V3Si2Ge4 (space group I4/mmm); ML-r²SCAN; formation enthalpy: -0.21 eV per atom